Estimated by a model fitted to DFT

zircon-type ZrSiO4, K_Si-Sb_Zr associate by ML-predicted HSE06 (remark: shallow levels aren't counted) → transition level above valence band (-1/-2) 2.51 eV